# A fitted model's guesses for possibly hypothetical materials

We ran an ML model of a learned potential on amorphous gallium-germanium-arsenic (16 at.% Ga, 35 at.% Ge and 49 at.% As) and found that its dens. is 4.83 g/cc.

When monoclinic ZnGaAg₂BTe₃S₂ (Cm) is calculated with ML-r2SCAN and r2SCAN+rVV10, the static dielectric constant κ is 11.0.

We ran ML-r2SCAN on a neutral missing iridium atom (v_Ir) in orthorhombic ZrIrBe (Pmma) (Ir-rich conditions) and found that its formation energy is 3.42 eV.

When Y₃TaO₇(010) contacted by MnAl(001) is calculated with ML-r2SCAN+rVV10 with HSE06 band edges (remark: this method failed a lab check), the Ec − EF at the interface is 1.22 eV.

We ran ML-HSE06+SOC on the ZnₓCd₁₋ₓSe (x = 0.1875)/In₀.₅Al₀.₃₁₂₅Ga₀.₁₈₇₅As interface, (110) orientation, at the in-plane lattice constant of GaAs (remark: this method failed a lab check) and found that its valence band discontinuity ΔEv (positive if higher in Zn₀.₁₈₇₅Cd₀.₈₁₂₅Se) is -0.65 eV.

When an Os(0001)/fluorite-structured ThO₂(110) stack is calculated with ML-r2SCAN+rVV10 with HSE06 band edges, the Ec − EF at the interface is 3.29 eV.

When rhombohedral HfRu₈In₇ (R-3m) is calculated with ML-r2SCAN, the shear elastic modulus is 80 GPa.

When a-Ga-P-O (cation ratio Ga:P = 64:36) is calculated with ML-r2SCAN+rVV10 (remark: a learned potential made the glass), the E-modulus is 70 GPa.

When a-Si-B-Sr-Zr-O (cation ratio Si:B:Sr:Zr = 48:29:12:11) is calculated with ML-r2SCAN+rVV10 (remark: a learned potential made the glass), the per-atom formation energy is -2.98 eV/atom.

We ran ML-r2SCAN on orthorhombic Ag₃ClF₂ (Pmmn) (300 K) and found that its lattice thermal conductivity without isotope scattering is 0.69 W m⁻¹ K⁻¹.

We ran ML-r2SCAN on rhombohedral TiPt₃ (R-3m) and found that its E_form is -0.87 eV/atom.

We ran ML-r2SCAN and HSE06 on rhombohedral SrZrF₆ (R-3m) and found that its clamped-ion dielectric permittivity ε(∞) is 2.28.

We ran ML-r2SCAN on a crystalline Ti₃TaC₄ electrode on amorphous ZrO₂ (remark: a learned potential made the glass; this method failed a lab check) and found that its effective work function is 4.28 eV.

We ran ML-r2SCAN+rVV10 on monoclinic ZnInAl₂AsSe₄ (C2) and found that its E_form is -0.79 eV/atom.

When the interchange of one Au atom and one Cd atom in orthorhombic CdAu₂SnS₄ (Pmma) (charge: 0) is calculated with ML-r2SCAN+rVV10, the E_f (close antisite pair) is 1.02 eV.

We ran ML-PBEsol on tetragonal V₂CSn (P4mm) and found that its predicted Eg is 0.00 eV.

We ran ML-r2SCAN on a-(La₀.₅B₀.₂₇Al₀.₂₃)₂O₃ (remark: a learned potential made the glass) and found that its low-frequency dielectric constant is 16.2.

We ran ML-r2SCAN on Co and Mn on each other's sites in Sc2Mn3Co (Cmcm) (charge: 0) and found that its E_f (close antisite pair) is 0.00 eV.

When an Al₃Y electrode on amorphous SiO₂ is calculated with ML-r2SCAN (remark: a learned potential made the glass; this method failed a lab check), the effective work function is 3.66 eV.

When iron-aluminum-silicon-boron metallic glass (51 at.% Fe, 17 at.% Al, 5 at.% Si and 27 at.% B) is calculated with ML-r2SCAN (remark: a learned potential made the glass), the dens. is 5.95 g/cc.

When an Ag(100) contact to 1L h-BN is calculated with ML-r2SCAN+rVV10, the work per unit area to rigidly separate the interface is 0.39 J/m².

When a-Ca-La-Nb-O (cation ratio Ca:La:Nb = 57:28:15) is calculated with ML-r2SCAN with HSE06's shift (remark: a learned potential made the glass; this method failed a lab check), the predicted Tauc gap is 4.58 eV.

We ran ML-r2SCAN on hexagonal ZrTiCS (P6₃mc) and found that its bare plasma frequency ωpl is 2.88 eV.

We ran an ML model of a learned potential on amorphous Si66Ti15Mg10La9 oxynitride with 23% N and found that its dens. is 3.13 g/cc.